{"compound": "BaTa6Nb5Sn6", "space_group": "Immm", "method": "ML-r²SCAN", "highest plasma frequency [eV]": 3.26}
{"compound": "Ti2RuC", "space_group": "Cmcm", "method": "ML-r²SCAN", "highest plasma frequency [eV]": 4.17}
{"compound": "HfNi3Ge2", "space_group": "P6/mmm", "method": "ML-r²SCAN", "highest plasma frequency [eV]": 4.90}
{"compound": "Hf3WRu2", "space_group": "P4/mmm", "method": "ML-r²SCAN", "highest plasma frequency [eV]": 5.75}
{"compound": "Sr9Ga5Cu6Ag30", "space_group": "P63/mcm", "method": "ML-r²SCAN", "highest plasma frequency [eV]": 3.79}
{"compound": "Zn2Ru2In", "space_group": "C2/c", "method": "ML-r²SCAN", "highest plasma frequency [eV]": 2.61}
{"compound": "MgSc13Bi2As6Pd2", "space_group": "P-31m", "method": "ML-r²SCAN", "highest plasma frequency [eV]": 2.36}
{"compound": "YMnTi", "space_group": "P4/mmm", "method": "ML-r²SCAN", "highest plasma frequency [eV]": 3.42}
{"compound": "LaCuAu", "space_group": "Pnma", "method": "ML-r²SCAN", "highest plasma frequency [eV]": 3.95}
{"compound": "IrPd7Ni4", "space_group": "P63/m", "method": "ML-r²SCAN", "highest plasma frequency [eV]": 4.16}
{"compound": "ordered Mg0.5Zn0.5Ru", "space_group": "P4/mmm", "method": "ML-r²SCAN", "highest plasma frequency [eV]": 5.98}
{"compound": "K5Os3O12", "space_group": "P31m", "method": "ML-r²SCAN", "highest plasma frequency [eV]": 1.12}
{"compound": "Ca4Th2PtAuC3", "space_group": "P-6m2", "method": "ML-r²SCAN", "highest plasma frequency [eV]": 2.94}
{"compound": "Sr2AgV", "space_group": "P4/mmm", "method": "ML-r²SCAN", "highest plasma frequency [eV]": 2.67}
{"compound": "LaBa5In2", "space_group": "Immm", "method": "ML-r²SCAN", "highest plasma frequency [eV]": 1.94}
{"compound": "CaCuZnSn2", "space_group": "I-4m2", "method": "ML-r²SCAN", "highest plasma frequency [eV]": 4.95}
{"compound": "Ni3Cu3Zn2", "space_group": "Pmmm", "method": "ML-r²SCAN", "highest plasma frequency [eV]": 5.69}
{"compound": "ZnRuFe6", "space_group": "P4/mmm", "method": "ML-r²SCAN", "highest plasma frequency [eV]": 4.15}
{"compound": "Ba3In7Te2Pd11", "space_group": "Cmcm", "method": "ML-r²SCAN", "highest plasma frequency [eV]": 3.41}
{"compound": "AuPd5Si", "space_group": "P4/mmm", "method": "ML-r²SCAN", "highest plasma frequency [eV]": 5.54}
{"compound": "TaRh2B4", "space_group": "R-3m", "method": "ML-r²SCAN", "highest plasma frequency [eV]": 5.62}
{"compound": "CaSn8", "space_group": "I4/mmm", "method": "ML-r²SCAN", "highest plasma frequency [eV]": 6.35}
{"compound": "LaMg4In2", "space_group": "Cmmm", "method": "ML-r²SCAN", "highest plasma frequency [eV]": 5.15}
{"compound": "Sr2Mg3Au4Ge", "space_group": "P-4m2", "method": "ML-r²SCAN", "highest plasma frequency [eV]": 4.48}